According to ML-DFT (r2SCAN), Ta9V3Sn2Te16 [Cm, #8] has a shear modulus of elasticity of 31 GPa.

According to ML-r2SCAN+rVV10, Sb (0001)/rock salt-type KBr (110) (remark: this method failed a lab check) has an interfacial work of separation of 0.2 J/m2.

At the ML-DFT (PBEsol) level, TaNbCu2TeO [Pmn21, #31] shows an electrical resistivity at 300 K of 58 μΩ·cm.

At the ML-r2SCAN+rVV10 with HSE06 band edges level, Sr (111)/thortveitite-type Sc2Si2O7 (110) shows an n-type SBH of 1.0 eV.